## Y3InO6 (R-3, rhombohedral), K at an interstitial site
an ML model of the study of a defect (r2SCAN, against HSE06's band edges) results
remark: further charges may be stable
defect's formation energy in mid-gap, under the growth that favours it: 3.50 eV